Estimated by a model fitted to DFT

wurtzite GaN, Zr_Ga-Be_i complex
functional: ML-HSE06
binding energy, neutral complex from neutral partners: -0.08 eV

diamond, Pt on C's site next to interstitial C
functional: ML-predicted HSE06
remark: shallow levels aren't counted
ε(-1/-2) above the valence band maximum: 4.3 eV